Surrogate-model predictions

Cu3Au(111) (Pm-3m) on TiTc(100) (Pm-3m) by ML-predicted r²SCAN+rVV10 => separation work 3.39 J m-2
Ta2C(0001) (P-3m1) on NdZn(111) (Pm-3m) by ML-predicted r²SCAN+rVV10 => separation work 3.57 J m-2
Ti5Te4(100) (I4/m) on Ca2Ge(001) (Pnma) by ML-predicted r²SCAN+rVV10 (remark: this method failed a lab check: work of separation) => separation work 0.7 J m-2
ZnGa2O4(100) (Fd-3m) on Ba2PdF6(100) (Cmce) by ML-predicted r²SCAN+rVV10 => separation work 2.06 J m-2